# Estimates from a network trained on simulations for real and hypothetical materials

[ML-r2SCAN + spin-orbit coupling] Cs₃Nb₂S₁₁ in P2₁/c, no. 14: valence-band spin splitting Δ_v = 0.00 meV